- amorphous Zr36Ba36Ta24Al4 oxide: ML-r2SCAN+rVV10 (remark: a learned potential made the glass) Young's modulus (Y) 72 GPa
- Co<sub>74</sub>B<sub>14</sub>Zr<sub>7</sub>Nb<sub>5</sub> metallic glass: ML-r2SCAN (remark: a learned potential made the glass; the modulus is about 15% above a fully relaxed glass's) Young's modulus (Y) 161 GPa
- amorphous Hf64Sr30Mg6 oxide: ML-r2SCAN+rVV10 (remark: a learned potential made the glass) Young's modulus (Y) 105 GPa
- amorphous Si82B18 oxynitride with 85% N: ML-r2SCAN+rVV10 (remark: a learned potential made the glass) Young's modulus (Y) 225 GPa